A fitted model's guesses for known or invented materials (not first-principles results):

We ran ML-DFT-r2SCAN on intermetallic CaRhZnGa₂ (I4̄m2) and found that its theoretical density is 6.23 g/cm3.
When AgAu6Bi (P4/mmm) is calculated with ML-DFT-r2SCAN, the theoretical density is 16.2 g/cm3.
When VOs (Pnma) is calculated with ML-DFT-r2SCAN, the theoretical density is 14.8 g/cm3.
We ran ML-DFT-r2SCAN on Zr₃Ti₂Sb₃ (zirconium titanium antimonide) (P6₃/mcm) and found that its theoretical density is 7.32 g/cm3.
We ran ML-r²SCAN+U on YNi₂PaO₆ (yttrium nickel protactinium oxide) (P2₁/c) and found that its theoretical density is 7.24 g/cm3.
When Ba₂HgSe₂ (barium mercury selenide) (Cmcm) is calculated with ML-DFT-r2SCAN, the theoretical density is 5.99 g/cm3.
We ran ML-DFT-r2SCAN on InGaAgTe (indium gallium silver telluride) (P4/mmm) and found that its theoretical density is 7.13 g/cm3.
We ran ML-DFT-r2SCAN on intermetallic La₅Hg₂ (P6₃/mmc) and found that its theoretical density is 8.08 g/cm3.